Estimates for ideal, clean interfaces

YB6 (110) [Pm-3m] on top of Sc2S3 (001) [Fddd]
functional: ML-predicted r2SCAN+rVV10
remark: this method failed a lab check: work of separation
interfacial work of separation: 1.3 J m⁻²

Ta2Si (101) [I4/mcm] on top of Hf3Ge2 (111) [P4/mbm]
functional: ML-predicted r2SCAN+rVV10
interfacial work of separation: 3.6 J m⁻²

P4/mbm Nb3B2(100) on F-43m DyNiSb(110)
functional: ML-predicted r2SCAN+rVV10
remark: this method failed a lab check: work of separation
interfacial work of separation: 3.1 J m⁻²

Zr2Si (101) [I4/mcm] on top of Cu2ZnGeS4 (001) [I-42m]
functional: ML-predicted r2SCAN+rVV10
remark: this method failed a lab check: work of separation
interfacial work of separation: 2.2 J m⁻²

PtSi (011) [Pnma] on top of NbIr (101) [P4/mmm]
functional: ML-predicted r2SCAN+rVV10
interfacial work of separation: 3.4 J m⁻²

Pm-3m HfRu(110) on Fm-3m HfO2(110)
functional: ML-predicted r2SCAN+rVV10
remark: this method failed a lab check: work of separation
interfacial work of separation: 2.3 J m⁻²

NiF2 (101) [P42/mnm] on top of TiO2 (101) [P42/mnm]
functional: ML-predicted r2SCAN+rVV10
interfacial work of separation: 2.4 J m⁻²

Sc2O2S (0001) [P63/mmc] on top of CsAgO (110) [I4/m]
functional: ML-predicted r2SCAN+rVV10
interfacial work of separation: 0.4 J m⁻²

Hf5Te4 (110) [I4/m] on top of PrCd (100) [Pm-3m]
functional: ML-predicted r2SCAN+rVV10
interfacial work of separation: 1.6 J m⁻²

V3S (110) [I-42m] on top of MgPd (100) [Pm-3m]
functional: ML-predicted r2SCAN+rVV10
interfacial work of separation: 3.3 J m⁻²

TiB2 (10-12) [P6/mmm] on top of PbSe (111) [Fm-3m]
functional: ML-predicted r2SCAN+rVV10
remark: this method failed a lab check: work of separation
interfacial work of separation: 2.2 J m⁻²

LaPd3 (110) [Pm-3m] on top of Zn2SnO4 (001) [Imma] [spinel (100)]
functional: ML-predicted r2SCAN+rVV10
remark: this method failed a lab check: work of separation
interfacial work of separation: 2.5 J m⁻²